Surrogate-model predictions

According to surrogate HSE06, C on O's site next to La on Ce's site in ceria (CeO2) (remark: shallow levels aren't counted) has a transition level below conduction band (-2/-3) of 0.43 eV.
According to estimated HSE06, Ca on Ga's site next to Fe on Ga's site in zinc-blende GaAs (F-43m) has an association energy for Ca_Ga(-1) + Fe_Ga(-1) → Ca_Ga–Fe_Ga(-2) of -0.25 eV.